ML estimates for possibly hypothetical materials (not simulated directly):

formula, space group, functional, cohesive energy E_c [eV/atom]
orthorhombic SbAlSiO5, "Pnnm, orthorhombic", ML-r2SCAN, 5.71
orthorhombic Ga9Zn2La3, "Immm, orthorhombic", ML-r2SCAN, 3.42
orthorhombic In10BaSi2, "Immm, orthorhombic", ML-r2SCAN, 2.81
orthorhombic NbTi2BiK2O9, "Pmm2, orthorhombic", ML-r2SCAN, 5.69
orthorhombic Ta2Tl4O7, "Immm, orthorhombic", ML-r2SCAN+rVV10, 5.54
CaHfTeO6, P-31c, ML-r2SCAN, 5.60
Ba2TeBi2, Cmc21, ML-r2SCAN+rVV10, 3.63
orthorhombic AuPd5Sc2, "Pbam, orthorhombic", ML-r2SCAN, 4.91